The (11-20) surface of La2Sn (space group P63/mmc) was studied in ML-r2SCAN, where its surface energy per unit area equals 0.75 J m-2.

Within ML-r2SCAN+rVV10, a (101̄1)-oriented hexagonal In1 Mg3 N3 surface (space group No. 194) is found to have an ionization energy of 3.97 eV.

Within ML-r2SCAN+U, rhombohedral Mn1 O24 P6 Sb2 Sc2 (space group No. 148) (remark: without LO-TO splitting) is found to have a highest-frequency Γ mode without LO–TO splitting of 1279 cm⁻¹.

Within ML-r2SCAN+rVV10, hexagonal Cu1 Mg1 S3 Sr1 (space group No. 186) is found to have a shear elastic modulus of 22.2 GPa.

Within ML-r2SCAN, triclinic B7 Cu1 F32 Ga8 (space group No. 1) is found to have a bulk modulus of 8.6 GPa.

Within ML-r2SCAN, a-Zn₀.₅Sn₀.₄₄W₀.₀₆O₁.₅₆ (remark: a learned potential made the glass) is found to have a static relative permittivity of 15.0.

Within ML-r2SCAN, TlIn4Al6IrO18 (space group P-31m) is found to have an ion-clamped dielectric constant of 4.18.

monoclinic Ag2 Li1 O4 V1 (space group No. 13) was studied in ML-r2SCAN, where its conduction-band effective mass equals 1.93 m_e.

Within ML-r2SCAN+rVV10, rhombohedral Cd2 K1 S4 Y1 (space group No. 160) is found to have a predicted band gap Eg of 2.30 eV.

monoclinic La1 S6 Sc3 (space group No. 15) was studied in ML-r2SCAN+D4, where its bulk modulus equals 71 GPa.

Within ML-r2SCAN+rVV10, triclinic C₂₈H₂₈O₂P₂ (space group No. 2) is found to have a bulk modulus of 10.9 GPa.

hexagonal Ba1 Si1 (space group No. 189) was studied in ML-r2SCAN+rVV10, where its plasma frequency equals 1.46 eV.

MgS0.3125Se0.6875/In0.75Ga0.25As0.5P0.5 on InP(001) was studied in ML-HSE06 with spin–orbit coupling (remark: this method failed a lab check), where its ΔEv (MgS₀.₃₁₂₅Se₀.₆₈₇₅ relative to In₀.₇₅Ga₀.₂₅As₀.₅P₀.₅) equals -1.69 eV.

Within ML-r2SCAN, a V(N)⁰ center in orthorhombic Ba1 Hf4 N6 (space group No. 63) (N-rich chemical potentials) is found to have a ΔEf of 2.70 eV.

Within ML-r2SCAN+rVV10, double-layer WSSe (remark: this method failed a lab check) is found to have an energy per unit area required to separate the layers of 0.353 J m-2.

Within ML-r2SCAN, monoclinic Ir2 La2 Zn1 (space group No. 15) is found to have a shear elastic modulus of 26.2 GPa.

Within ML-r2SCAN, Zr3Pt on amorphous HfSiO4 (remark: a learned potential made the glass; this method failed a lab check) is found to have a WF_eff of 3.90 eV.

tetragonal Ir1 Rh3 Ti4 (space group No. 123) was studied in ML-r2SCAN, where its plasma frequency equals 4.81 eV.

Within ML-r2SCAN+rVV10 with HSE06 band edges, the Pt(111)/monolayer h-BN contact (remark: this method failed a lab check) is found to have an n-SBH of 3.94 eV.

La15Al3Ag2Pd4 (space group I4/mcm) was studied in ML-r2SCAN, where its predicted band gap Eg equals 0.00 eV.

Within ML-r2SCAN, Ge3TeS2 (space group P3m1) is found to have a predicted band gap Eg of 0.68 eV.

Within ML-r2SCAN+U, orthorhombic Ca1 F4 O1 Ti1 (space group No. 57) is found to have a conduction-band effective mass of 7.2 m_e.

Within ML-r2SCAN, a dilute Zn solute in Ca (space group P63/mmc) is found to have a solution energy E_sol (elemental solute reference) of 0.12 eV.

Within ML-r2SCAN+D3, amorphous As28Ge12Te60 (remark: a learned potential made the glass) is found to have a predicted bandgap without tail states of 1.01 eV.

a-Si₀.₈₆Ca₀.₁₄OxNy (N/(N+O) = 0.52) was studied in ML-r2SCAN+rVV10 (remark: a learned potential made the glass), where its volumetric mass density equals 2.79 g/cm³.

Within ML-r2SCAN, the Al_In–In_Al double antisite in monoclinic Al3 In2 P5 (space group No. 9) (charge: 0) is found to have a defect formation energy E_form of a closely spaced antisite pair of -0.03 eV.

Within ML-r2SCAN+rVV10, a-Si₀.₄₃Al₀.₂₈Zr₀.₂₅Ba₀.₀₄O₁.₈₂ (remark: a learned potential made the glass) is found to have a formation energy per atom of -3.20 eV atom⁻¹.

the InₓGa₁₋ₓP (x = 0.75)–Al₀.₇₅Ga₀.₂₅As₀.₇₅Sb₀.₂₅ heterointerface, (001) orientation, at the in-plane lattice constant of InP was studied in ML-HSE06 with spin–orbit coupling (remark: this method failed a lab check), where its ΔEc (Al₀.₇₅Ga₀.₂₅As₀.₇₅Sb₀.₂₅ relative to In₀.₇₅Ga₀.₂₅P) equals 0.48 eV.

The (11-2) surface of K3La2PuS6 (space group C2/m) was studied in an ML model of the study of adsorption in HSE06 (starting from r2SCAN+rVV10's structures), where its S adsorption energy (HSE06) equals -0.20 eV.

Within ML-r2SCAN, a (150)-oriented orthorhombic Sb2 Si2 Zr5 surface (space group No. 64) is found to have an E_vac − EF of 3.92 eV.

Rh(111) on LiF(110) (rock salt structure) was studied in ML-r2SCAN+rVV10 with HSE06 band edges, where its n-SBH equals 6.34 eV.

CaSnO3/LaGaO3 on SrTiO3(001) was studied in an ML model of a dielectric-dependent hybrid with spin–orbit coupling (remark: this method failed a lab check), where its ΔEv (CaSnO₃ relative to LaGaO₃) equals -0.69 eV.